Machine-learning estimates, not calculations

a P6_3/mmc NbSe2 (0001)/F-43m HoNiSb (110) stack was studied in ML-predicted r²SCAN+rVV10 (remark: this method failed a lab check: work of separation), where its ideal work of separation (W_sep) equals 1.39 J/m^2.
Pt3Sn (111) deposited on CaMoO4 (001) (scheelite structure) was studied in ML-predicted r²SCAN+rVV10 (remark: this method failed a lab check: a work of adhesion's change between two substrates), where its separation work equals 0.56 J/m^2.
Within ML-predicted r²SCAN+rVV10, a R-3m Ti5Al2C3 (0001)/C2/m MnPS3 (001) stack (remark: this method failed a lab check: work of separation) is found to have an ideal work of separation (W_sep) of 3.37 J/m^2.
Within ML-predicted r²SCAN+rVV10, a Pm-3n W (111)/Pm-3n Mo3Si (111) stack is found to have an ideal work of separation (W_sep) of 6.39 J/m^2.
a Pnma SrCaSi (100)/I-42d SiO2 (101) stack was studied in ML-predicted r²SCAN+rVV10, where its ideal work of separation (W_sep) equals 2.23 J/m^2.
a R-3m PtCoO2 (01-12)/R-3 CaSnF6 (01-12) stack was studied in ML-predicted r²SCAN+rVV10 (remark: this method failed a lab check: work of separation), where its ideal work of separation (W_sep) equals 0.65 J/m^2.
I4/mmm Sr2TiO4(110) on P4/nmm CaHCl(001) was studied in ML-predicted r²SCAN+rVV10, where its ideal work of separation (W_sep) equals 0.35 J/m^2.
Within ML-predicted r²SCAN+rVV10, a P4/mmm NbIr (110)/Cmce BaB2Se6 (001) stack (remark: this method failed a lab check: work of separation) is found to have an ideal work of separation (W_sep) of 2.23 J/m^2.
Within ML-predicted r²SCAN+rVV10, a P6_3/mmc Ti (10-10)/Fm-3m GeTe (100) stack (remark: this method failed a lab check: work of separation) is found to have an ideal work of separation (W_sep) of 3.18 J/m^2.
a P6_3/mcm Hf5Al3N (10-10)/Pm-3m YPd3 (100) stack was studied in ML-predicted r²SCAN+rVV10, where its ideal work of separation (W_sep) equals 4.13 J/m^2.
a P-3m1 PtSe2 (0001)/Fm-3m LaSb (100) stack was studied in ML-predicted r²SCAN+rVV10, where its ideal work of separation (W_sep) equals 0.67 J/m^2.
Within ML-predicted r²SCAN+rVV10, an I4/mmm VNi3 (101)/P2_13 CoSi (110) stack is found to have an ideal work of separation (W_sep) of 4.72 J/m^2.